| Formula | Theory | Remark | Effective work function [eV] |
|---|---|---|---|
| amorphous SiO2/crystalline WZrC2 interface | ML-DFT (r2SCAN) | a learned potential made the glass; this method failed a lab check | 3.90 |
| crystalline AuNb on amorphous HfSiO4 | ML-DFT (r2SCAN) | a learned potential made the glass; this method failed a lab check | 4.38 |
| CoMg on amorphous HfSiO4 with 4.5 O/nm² between them | ML-DFT (r2SCAN) | a learned potential made the glass; this method failed a lab check | 3.89 |
| amorphous HfO2/BaMg interface | ML-DFT (r2SCAN) | a learned potential made the glass; this method failed a lab check | 3.22 |
| amorphous ZrO2/crystalline NiW interface | ML-DFT (r2SCAN) | a learned potential made the glass; this method failed a lab check | 4.06 |
| amorphous ZrO2/Al3Sr interface, interfacial oxygen 7 nm⁻² | ML-DFT (r2SCAN) | a learned potential made the glass; this method failed a lab check | 3.52 |
| amorphous ZrO2/AgRe interface | ML-DFT (r2SCAN) | a learned potential made the glass; this method failed a lab check | 4.00 |
| amorphous ZrO2/Ti3Ni interface | ML-DFT (r2SCAN) | a learned potential made the glass; this method failed a lab check | 3.75 |
| amorphous HfO2/crystalline Ti3ScC4 interface, interfacial oxygen 4.5 nm⁻² | ML-DFT (r2SCAN) | a learned potential made the glass; this method failed a lab check | 3.59 |
| Sb3Al on amorphous HfSiO4 | ML-DFT (r2SCAN) | a learned potential made the glass; this method failed a lab check | 4.21 |
| crystalline WZn on amorphous ZrO2 | ML-DFT (r2SCAN) | a learned potential made the glass; this method failed a lab check | 3.85 |
| crystalline TaW on amorphous Al2O3 | ML-DFT (r2SCAN) | a learned potential made the glass; this method failed a lab check | 4.17 |
| amorphous HfO2/Re3Y interface, interfacial oxygen 2 nm⁻² | ML-DFT (r2SCAN) | a learned potential made the glass; this method failed a lab check | 3.59 |
| crystalline Ti3TaC4 on amorphous Al2O3 | ML-DFT (r2SCAN) | a learned potential made the glass; this method failed a lab check | 4.28 |
| amorphous HfO2/RuSc interface, interfacial oxygen 4.5 nm⁻² | ML-DFT (r2SCAN) | a learned potential made the glass; this method failed a lab check | 3.71 |
| Pt3Re on amorphous SiO2 | ML-DFT (r2SCAN) | a learned potential made the glass; this method failed a lab check | 4.95 |